Crystal  Space group  System  Functional  Remark  Result
Sr2Mn(OH)6  P2_1/c  -  ML-r²SCAN+U  -  formation energy -1.85 eV per atom
LiScS2  I-42d  -  ML-HSEsol  -  static dielectric constant 7.4
amorphous Al51Te32La17 oxide  -  -  ML-r2SCAN  a learned potential made the glass  estimated gap with tail states 3.11 eV
TaSbGa  P-62m  -  ML-PBEsol  -  resistivity at 300 K 79 μΩ cm
SrSF  Cmce  H_i, in the growth that favours it most  ML-r²SCAN with HSE06 band edges  further charges may be stable  formation energy with Fermi level in mid gap 1.19 eV
Gd2Mn3W(PO4)6  P1  -  ML-r²SCAN+U  -  mean electron effective mass 13.3 electron masses
a-Al0.65Hf0.17Ti0.14Si0.04O1.675  -  -  ML-r²SCAN+rVV10  a learned potential made the glass  Young's modulus 150 GPa
C16H13I2NO  P2_1/m  -  ML-HSE06  -  estimated band gap 3.21 eV
Ag-Zn-Ga compound Ag3ZnGa  C2/m  -  ML-r2SCAN  -  shear modulus 23.2 GPa
a-Ga0.11As0.22Te0.23Se0.44  -  -  ML-r²SCAN+D3  a learned potential made the glass  formation energy -0.12 eV/atom
yttrium scandium oxide YScO3  P6_3/mmc  -  ML-r2SCAN  -  static dielectric constant 21.2
magnesium cadmium selenide Mg2Cd3Se5  I-4m2  As_Se  an ML model of the study of a defect (r²SCAN+rVV10, against HSE06's band edges, with one trapped carrier's self-interaction removed)  further charges may be stable  defect's formation energy in mid-gap, under the growth that favours it 1.12 eV
CdZn15Nb8N24  P1  -  ML-r²SCAN+rVV10  -  hole mass 2.60 m_e
Sr3MgRu2O9  P21/c  (100) surface, from the bulk band edges  ML-HSE06  -  ionization potential 6.31 eV
CaY3CuPt3Si4 (111)  Cmcm  -  ML-r2SCAN  -  surface energy 1.36 J/m²
Cs4Sn5GeSbTe7  R-3  (Sb_Ge + Ge_Sb) defect complex, charge: 0  ML-r²SCAN+rVV10  -  energy to exchange two nearby atoms 0.17 eV
Fm-3m DyH2(111) on I41/amd In2S3(001)  -  -  ML-r²SCAN+rVV10  this method failed a lab check  work of separation 1.50 J/m²
Lu2Mo4O15  P21/c  (100) surface  an ML model of the study of adsorption in HSE06+D4 (starting from r²SCAN's structures)  -  adsorption energy of H by HSE06+D4 -0.16 eV
1L InSe in contact with RhTe2  -  -  ML-r²SCAN+rVV10 with HSE06 band edges  this method failed a lab check  electron barrier 0.86 eV
Ba2(BO3)Br  P-3m1  -  ML-r2SCAN  -  hole mass 2.27 m_e
tungsten iron carbide W2Fe6C  Cmmm  (111) surface  ML-r2SCAN  -  work function 4.72 eV
amorphous Sn0.66Bi0.21As0.13 alloy  -  -  ML-r²SCAN with HSE06's shift  a learned potential made the glass; this method failed a lab check  estimated Tauc gap 0.37 eV
La6SbAs2Se3 (10-1)  C2/m  -  ML-r²SCAN+rVV10  -  work function 2.78 eV
Ca-Ir-Zn compound Ca2IrZn3  P6_3/mmc  v_Ca^0, Ca-rich  ML-r2SCAN  -  formation energy 1.68 eV